TaCr2 on an AlSb(001) substrate; ML-DFT-r2SCAN; specific interface energy γ_i: 1.17 J m⁻²
Hf2Ga on AlGaN2(0001); ML-DFT-r2SCAN; specific interface energy γ_i: -1.18 J m⁻²